# Machine-learning estimates for known or invented materials (not simulated directly)

When orthorhombic ScYS3 (space group #74) is calculated with ML-HSE06 hybrid DFT, the electronic permittivity is 6.37.
When orthorhombic CrLiO2 (space group #36) is calculated with ML-r²SCAN+U and HSE06, the electronic permittivity is 4.07.
We ran ML-r2SCAN meta-GGA on monoclinic Ga10MgTe10S6 (space group #8) and found that its electronic permittivity by r2SCAN is 7.30.
When rhombohedral BiNa2CsCl6 (space group #146) is calculated with ML-r2SCAN meta-GGA, the electronic permittivity by r2SCAN is 2.87.
We ran ML-HSE06 hybrid DFT on BeSc2GeS6 (space group P21/c) and found that its electronic permittivity is 6.21.
We ran ML-HSE06 hybrid DFT on orthorhombic LiGdBaSe3 (space group #63) and found that its electronic permittivity is 5.52.
When trigonal Zn7CaO8 (space group #156) is calculated with ML-HSE06 hybrid DFT, the electronic permittivity is 3.68.
We ran ML-r2SCAN meta-GGA on monoclinic MgCaGe2O6 (space group #15) and found that its electronic permittivity is 3.21.
When HfSn3S8 (space group R-3m) is calculated with ML-r²SCAN and r²SCAN+rVV10, the electronic permittivity is 6.97.
We ran ML-r²SCAN and r²SCAN+rVV10 on monoclinic CuH10C10P2O2I (space group #5) and found that its electronic permittivity is 3.47.
We ran ML-HSE06 hybrid DFT on orthorhombic AgLaBaTe2S (space group #63) and found that its electronic permittivity is 6.94.
We ran ML-r2SCAN meta-GGA on KMgB3Te3As2P4 (space group P3m1) and found that its electronic permittivity by r2SCAN is 9.6.
When orthorhombic Pd2Tb4SrBaO10 (space group #62) is calculated with ML-r²SCANh, the electronic permittivity is 4.63.
We ran ML-HSE06 hybrid DFT on cubic PtCs2Br6 (space group #225) and found that its electronic permittivity is 3.67.
We ran ML-r²SCAN+U and HSE06 on CuFeF6 (space group R-3) and found that its electronic permittivity is 3.46.
We ran ML-HSE06 hybrid DFT on rhombohedral HgBr2 (space group #166) and found that its electronic permittivity is 4.28.
When triclinic SnMnAcCaO6 (space group #1) is calculated with ML-r²SCAN+U and HSE06, the electronic permittivity is 4.39.
When GaAsO4 (space group Imma) is calculated with ML-r2SCAN meta-GGA, the electronic permittivity by r2SCAN is 3.44.
We ran ML-HSE06 hybrid DFT on tetragonal CoKO2 (space group #122) and found that its electronic permittivity is 4.17.
When monoclinic Ca4BaS5 (space group #12) is calculated with ML-r²SCAN and r²SCAN+rVV10, the electronic permittivity is 4.57.
We ran ML-r²SCAN+U and HSE06 on tetragonal MnSrO3 (space group #140) and found that its electronic permittivity is 7.13.
We ran ML-r2SCAN meta-GGA on CaAg2HfF8 (space group I-4) and found that its electronic permittivity is 2.67.
We ran ML-r2SCAN meta-GGA on tetragonal InZn2LiS4 (space group #121) and found that its electronic permittivity by r2SCAN is 5.08.
When monoclinic Cr2MgSe4 (space group #12) is calculated with ML-PBEsol+U, on the structure from r²SCAN+rVV10, the electronic permittivity is 11.4.